{"formula": "Cd3GeO5", "sg": "P63/m", "xc": "ML-HSE06", "predicted least direct gap [eV]": 2.1}
{"formula": "strontium yttrium niobium oxide Sr2YNbO6", "sg": "I4/m", "xc": "ML-HSE06", "predicted least direct gap [eV]": 4.8}
{"formula": "rubidium vanadium oxide RbV2O4", "sg": "C2/c", "xc": "ML-r²SCAN+U", "predicted least direct gap [eV]": 0.6}
{"formula": "BaLaFeNbO6", "sg": "P3m1", "xc": "ML-r²SCAN+U", "predicted least direct gap [eV]": 1.8}
{"formula": "Sr3AlAs3", "sg": "Cmce", "xc": "ML-r2SCAN", "predicted least direct gap [eV]": 1.3}
{"formula": "Tl3TeO6H2", "sg": "Pccn", "xc": "ML-HSE06", "predicted least direct gap [eV]": 2.8}
{"formula": "magnesium strontium titanium oxide MgSr2TiO5", "sg": "P4/ncc", "xc": "ML-HSE06", "predicted least direct gap [eV]": 4.2}
{"formula": "barium aluminum lead hydride BaAlPbH", "sg": "P3m1", "xc": "ML-HSE06", "predicted least direct gap [eV]": 1.0}
{"formula": "lutetium aluminum tungsten oxide LuAlWO6", "sg": "Pc", "xc": "ML-r2SCAN", "predicted least direct gap [eV]": 3.4}
{"formula": "Tl3Y2ScS6", "sg": "C2/m", "xc": "ML-r²SCAN+rVV10", "predicted least direct gap [eV]": 2.1}
{"formula": "zinc molybdenum fluoride ZnMoF6", "sg": "R-3", "xc": "ML-HSE06", "predicted least direct gap [eV]": 2.3}
{"formula": "bismuth gallium aluminum chloride BiGaAl2Cl8", "sg": "P-3m1", "xc": "ML-HSE06", "predicted least direct gap [eV]": 3.3}
{"formula": "In3PdPt2Ti3Li2", "sg": "I-4m2", "xc": "ML-HSEsol", "predicted least direct gap [eV]": 1.1}
{"formula": "double perovskite TaYBa2O6", "sg": "Fm-3m", "xc": "ML-r2SCAN", "predicted least direct gap [eV]": 4.0}
{"formula": "magnesium beryllium selenide MgBeSe2", "sg": "P63mc", "xc": "ML-r²SCAN+rVV10", "predicted least direct gap [eV]": 3.4}
{"formula": "MgSc3Ge7N13", "sg": "P4bm", "xc": "ML-HSE06", "predicted least direct gap [eV]": 3.7}